(120)-oriented orthorhombic GeTa4Te4 surface [Ibam] / ML-r2SCAN+rVV10 / surface energy per unit area 0.2 J m⁻²